Surrogate-model predictions

formula	system	method	binding energy (positive if they attract) (Fermi level at mid-gap) [eV]
monoclinic HfO2	nearest-neighbour pair of Re substituting for Hf and the S-on-O substitution	ML-HSE06	0.6